Machine-learning estimates, not calculations

According to ML-predicted HSE06, substitutional B on the Hf sublattice paired with N on the O site in monoclinic HfO2 (remark: shallow levels aren't counted) has a thermodynamic charge transition level (+5/+4) from the valence band of 0.49 eV.